Output of a DFT surrogate for possibly hypothetical materials (not calculations)

ML-r2SCAN with HSE06 band edges run on ZrO2 (Pca21), interstitial Mn, in the growth that favours it most (remark: further charges may be stable) finished: formation energy (EF = Eg/2) = 2.1 eV
ML-r2SCAN with HSE06 band edges run on N2OZr2 (P1, No. 1), O_{i}, in the growth regime where the defect forms most readily (remark: further charges may be stable) finished: formation energy (EF = Eg/2) = 2.9 eV
ML-r2SCAN with HSE06 band edges run on Li3BN2 (P21/c), interstitial H, in the growth that favours it most (remark: further charges may be stable) finished: formation energy (EF = Eg/2) = 1.7 eV
ML-r2SCAN with HSE06 band edges run on potassium molybdate(VI) (K2MoO4) (P21/c, No. 14), F_{O}, in the growth regime where the defect forms most readily (remark: further charges may be stable) finished: formation energy (EF = Eg/2) = 0.5 eV
ML-r2SCAN with HSE06 band edges run on Ba7O17V4 (R-3m, No. 166), Va_{Ba}, in the growth regime where the defect forms most readily (remark: further charges may be stable) finished: formation energy (EF = Eg/2) = 0.6 eV
ML-r2SCAN with HSE06 band edges run on AsBaFMg (P4/nmm, No. 129), H_{i}, in the growth regime where the defect forms most readily (remark: further charges may be stable) finished: formation energy (EF = Eg/2) = 1.6 eV
ML-r2SCAN+rVV10 with HSE06 band edges run on Be4Mg3Te7 (C2, No. 5), Te_{Mg}, in the growth regime where the defect forms most readily (remark: further charges may be stable) finished: formation energy (EF = Eg/2) = 1.6 eV
ML-r2SCAN with HSE06 band edges run on AlO6Sc2Y (P21, No. 4), Sc_{Y}, in the growth regime where the defect forms most readily (remark: further charges may be stable) finished: formation energy (EF = Eg/2) = 0.3 eV
ML-r2SCAN with HSE06 band edges run on CaGeO3 (P21/c), N on O's site, in the growth that favours it most (remark: further charges may be stable) finished: formation energy (EF = Eg/2) = 2.7 eV
ML-r2SCAN+rVV10 with HSE06 band edges run on CdMgTe2 (R3m, No. 160), Pm_{Cd}, in the growth regime where the defect forms most readily (remark: further charges may be stable) finished: formation energy (EF = Eg/2) = 1.2 eV
ML-r2SCAN with HSE06 band edges run on Ca2O3Zn (P-3m1, No. 164), Va_{Ca}, in the growth regime where the defect forms most readily (remark: further charges may be stable) finished: formation energy (EF = Eg/2) = 0.2 eV
an ML model of the study of a defect (r2SCAN, against HSE06's band edges) run on GeO8Sn3 (Immm, No. 71), Ni_{i} (remark: further charges may be stable) finished: energy of formation of the defect with the Fermi energy at the gap centre, in the growth limit that favours it = -0.2 eV
ML-r2SCAN with HSE06 band edges run on F5SrY (C2/c, No. 15), La_{Sr}, in the growth regime where the defect forms most readily (remark: further charges may be stable) finished: formation energy (EF = Eg/2) = -2.5 eV
ML-r2SCAN with HSE06 band edges run on Ba2Sn3O8 (C2/m), Fe on Sn's site, in the growth that favours it most (remark: further charges may be stable) finished: formation energy (EF = Eg/2) = 1.0 eV
ML-r2SCAN with HSE06 band edges run on F5FeMg (C2221, No. 20), F_{i}, in the growth regime where the defect forms most readily (remark: further charges may be stable) finished: formation energy (EF = Eg/2) = 2.1 eV
an ML model of the study of a defect (r2SCAN+rVV10, against HSE06's band edges) run on Cu2Se3Si (Cmc21, No. 36), Zn_{i} (remark: further charges may be stable) finished: energy of formation of the defect with the Fermi energy at the gap centre, in the growth limit that favours it = 2.7 eV
an ML model of the study of a defect (r2SCAN+rVV10, against HSE06's band edges) run on Ba2Cu2S3 (C2/m), interstitial H (remark: further charges may be stable) finished: energy of formation of the defect with the Fermi energy at the gap centre, in the growth limit that favours it = 1.3 eV
ML-r2SCAN with HSE06 band edges run on AlF6NaSr (Pna21, No. 33), Va_{F}, in the growth regime where the defect forms most readily (remark: further charges may be stable) finished: formation energy (EF = Eg/2) = -1.0 eV
ML-r2SCAN with HSE06 band edges run on F6In3Sc (I4/m, No. 87), H_{i}, in the growth regime where the defect forms most readily (remark: further charges may be stable) finished: formation energy (EF = Eg/2) = 1.3 eV
ML-r2SCAN with HSE06 band edges run on FLa3Mo4O16 (P-1, No. 2), Mo_{La}, in the growth regime where the defect forms most readily (remark: further charges may be stable) finished: formation energy (EF = Eg/2) = 2.0 eV
an ML model of the study of a defect (r2SCAN+rVV10, against HSE06's band edges) run on ditin trioxide (Sn2O3) (R-3, No. 148), Cu_{i} (remark: further charges may be stable) finished: energy of formation of the defect with the Fermi energy at the gap centre, in the growth limit that favours it = 1.6 eV
ML-r2SCAN+rVV10 with HSE06 band edges run on Ag2CdGeSe2Te2 (C2, No. 5), N_{Se}, in the growth regime where the defect forms most readily (remark: further charges may be stable) finished: formation energy (EF = Eg/2) = 2.9 eV
ML-r2SCAN with HSE06 band edges run on scandium orthoniobate (ScNbO4) (Pnc2, No. 30), C_{O}, in the growth regime where the defect forms most readily (remark: further charges may be stable) finished: formation energy (EF = Eg/2) = 3.1 eV
ML-r2SCAN with HSE06 band edges run on As4SiSnZn2 (I-4, No. 82), In_{Si}, in the growth regime where the defect forms most readily (remark: further charges may be stable) finished: formation energy (EF = Eg/2) = 0.1 eV
ML-r2SCAN with HSE06 band edges run on AuInZr (F-43m, No. 216), B_{In}, in the growth regime where the defect forms most readily (remark: further charges may be stable) finished: formation energy (EF = Eg/2) = 4.1 eV
an ML model of the study of a defect (r2SCAN, against HSE06's band edges) run on BCuSe4Zn2 (I-42m, No. 121), H_{i} (remark: further charges may be stable) finished: energy of formation of the defect with the Fermi energy at the gap centre, in the growth limit that favours it = 1.7 eV
ML-r2SCAN with HSE06 band edges run on Tm2MoO6 (C2/c), Tm on Mo's site, in the growth that favours it most (remark: further charges may be stable) finished: formation energy (EF = Eg/2) = 3.7 eV
ML-r2SCAN+rVV10 with HSE06 band edges run on CdNaSb (P4/nmm, No. 129), Pm_{Cd}, in the growth regime where the defect forms most readily (remark: further charges may be stable) finished: formation energy (EF = Eg/2) = 1.2 eV
an ML model of the study of a defect (r2SCAN, against HSE06's band edges) run on Al2AsP (P-4m2), interstitial Li (remark: further charges may be stable) finished: energy of formation of the defect with the Fermi energy at the gap centre, in the growth limit that favours it = 0.0 eV
an ML model of the study of a defect (r2SCAN, against HSE06's band edges) run on Ba3EuIrO7SiSr3 (Cm, No. 8), O_{i} (remark: further charges may be stable) finished: energy of formation of the defect with the Fermi energy at the gap centre, in the growth limit that favours it = 0.6 eV
an ML model of the study of a defect (r2SCAN+rVV10, against HSE06's band edges) run on CdBe4Se5 (I-4m2), Cu on Be's site (remark: further charges may be stable) finished: energy of formation of the defect with the Fermi energy at the gap centre, in the growth limit that favours it = -0.3 eV
ML-r2SCAN with HSE06 band edges run on ErMoO4F (P21/c), Mg on Er's site, in the growth that favours it most (remark: further charges may be stable) finished: formation energy (EF = Eg/2) = 1.4 eV